# Values estimated by a neural network (not simulated directly)

AuAlS3(010) in Cc, from the bulk band edges; ML-DFT-r2SCAN; E_vac − E_VBM: 6.36 eV
amorphous Ti0.6Lu0.4O1.8/4H-SiC; ML-r²SCAN with hybrid band edges (remark: a learned potential made the glass; this method failed a lab check); conduction-band offset ΔEc (Ti0.6Lu0.4O1.8 relative to 4H-SiC): -0.26 eV